* ScNaCs₂I₆ in #40: ML-evGW0 predicted energy gap 4.95 eV
* HfNa₂GeSe₄ in #10: ML-HSE06 hybrid DFT predicted energy gap 0.87 eV